Source of all values: a machine-learned model estimating the named method's output, not calculations or measurements. Some random noise has been added.

Note that the ML-predicted HSE E_bind for neutral defects (positive if bound) for a defect pair of Be at a substitutional site and Pd at a substitutional site in Ge is 0.6 eV.
Our ML-predicted HSE estimate of the Eb (energy cost of separating the pair) for neutral defects for the (Br_C + Na_i) complex in zinc blende carborundum is about 0.66 eV.
When the nickel interstitial at the Si (001) face beneath a layer of PtIn2 (relaxed from COD 9009697) (remark: an idealized interface) is treated with ML-predicted r²SCAN, the energy of segregation (dopant at the optimal interface site minus dopant in the semiconductor) is -1.14 eV.
The entry for Ni (111) on baddeleyite-structured ZrO2 (111) with 5.1 atoms of oxygen per square nanometre between them (remark: not checked against measurements) records the ML-predicted r²SCAN impurity-modified work of separation as 0.8 J/m^2.
In the case of a Pt–La defect pair (PtSi–LaSi) in Si (silicon), the binding energy E_b (neutral defects, energy released on pairing) from ML-predicted HSE is 1.4 eV.
If you need the association energy (isolated defects minus complex) for neutral pair from neutral constituents for the vacancy–Ge complex (VSi–GeSi) in ZrSiO$_{4}$ (I4$_{1}$/amd, tetragonal), ML-predicted HSE gives 2.4 eV.
What does ML-predicted r²SCAN give for the relaxed film-substrate work of separation of the interface between CuPd (110) and PbF2 (111) containing sulfur at 3/4 monolayer coverage (remark: not checked against measurements)? 0.1 J/m^2.
Our ML-predicted HSE estimate of the E_bind (energy cost of separating the pair) for neutral defects for the Agᵢ-Wᵢ associate in 4H-SiC (#186) is about 1.9 eV.
At the ML-predicted r²SCAN level, the minimum segregation energy (interface minus semiconductor interior, at the most favourable site) for the ZrCu5/Si (111) interface with an interstitial chromium atom (remark: an idealized interface) is -1.5 eV.
For the In(Ge)–Au(Ge) pair in zincblende Si0.5Ge0.5 (alloy with ordered site occupancy), the association energy (energy released on pairing) for neutral defects at the ML-predicted HSE level of theory is about 0.9 eV.
The ML-predicted r²SCAN data give the relaxed separation work for In (101) bonded to Ni2Si (210) with 1.2e15 chlorine atoms per square centimetre in between (remark: not checked against measurements) as 0.3 J/m^2.
ML-predicted r²SCAN predicts the interfacial segregation energy (energy at the preferred interface site, taking the semiconductor interior as zero) for the Er3Si5/Ge (001) interface with substitutional zinc on the Ge site (remark: an idealized interface) to be about -1.4 eV.
